Estimated by a model fitted to DFT

surrogate HSE06 run on bulk hexagonal BN, Si on B's site next to Zn on B's site finished: binding energy (positive if they attract) (Si_B(+1) + Zn_B(0) → Si_B–Zn_B(+1)) = 0.46 eV
estimated HSE06 run on diamond, Be on C's site next to interstitial Co finished: energy released by the reaction Be_C(-1) + Co_i(+1) → Be_C–Co_i(0) = 2.93 eV
estimated HSE06 run on α-quartz GeO2 (P3121), complex of F at an O site and a Mg_Ge substitution finished: complex binding energy with E_F at the host's own trapped hole's level = 0.45 eV
ML-HSE06 run on zinc-blende GaAs (F-43m), Te on As's site next to interstitial vanadium (V, which isn't a vacancy) finished: binding energy (positive if they attract) (Te_As(+1) + vanadium_i(0) + e⁻ → Te_As–vanadium_i(0)) = 0.23 eV
ML-HSE06 run on diamond-cubic Ge, extra Mn atom between lattice sites directly beside the Na_i defect finished: binding energy of the complex formed via Mn_i(0) + Na_i(+1) + e⁻ → Mn_i–Na_i(0) = 0.29 eV
surrogate HSE06 run on SiGe, ordered as zinc blende (the real alloy is random), single Fe interstitial paired with a vacancy left by a missing Ge atom at nearest-neighbour distance finished: binding energy, neutral complex from neutral partners = 1.81 eV
estimated HSE06 run on monoclinic HfO2, vacant Hf site beside Lu substituting for Hf finished: binding energy associated with Lu_Hf(-1) + v_Hf(0) → Lu_Hf–v_Hf(-1) = 0.25 eV
ML-estimated HSE06 run on cubic CdTe, Sr on Cd's site next to interstitial Fe finished: neutral binding energy = 0.11 eV
ML-predicted HSE06 run on cuprite Cu2O, vacant O site paired with an extra, interstitial Fe atom finished: complex binding energy, v_O(0) + Fe_i(0) → v_O–Fe_i(0) = 0.42 eV
ML-estimated HSE06 run on silicon, Pd atom occupying a Si site next to a Se_Si substitution finished: binding energy of the pair in charge state +2 = 1.06 eV
ML-predicted HSE06 run on InGaZnO4 (P2/m), 1NN complex of Al on the Zn sublattice with the Mg-on-Ga substitution, an ordered alloy finished: Fermi-level-dependent binding energy at the valence band's top = 0.02 eV
ML-estimated HSE06 run on hexagonal La2O3, complex of In occupying one La site and the S_O substitutional defect at nearest-neighbour separation finished: pair binding energy (In_La(0) + S_O(+6) → In_La–S_O(+6)) = 1.24 eV
estimated HSE06 run on β-Ga2O3 (C2/m), Mo on Ga's site next to Se on O's site finished: pair binding energy (Mo_Ga(+3) + Se_O(+2) → Mo_Ga–Se_O(+5)) = -1.45 eV
ML-HSE06 run on rutile SnO2, substitutional In on the Sn site paired with the Cd_Sn substitutional defect at nearest-neighbour distance finished: binding energy (positive if they attract) (Cd_Sn(-2) + In_Sn(-1) → Cd_Sn–In_Sn(-3)) = -0.8 eV
surrogate HSE06 run on α-Al2O3, Be on the Al sublattice in the first coordination shell of the Cu_i defect finished: binding energy (Fermi level at mid-gap) = 1.1 eV
ML-predicted HSE06 run on sinoite (Si2N2O), Si monovacancy directly beside one Ba atom in place of a host Si atom finished: binding energy (positive if they attract) (Ba_Si(0) + v_Si(0) → Ba_Si–v_Si(0)) = 4.04 eV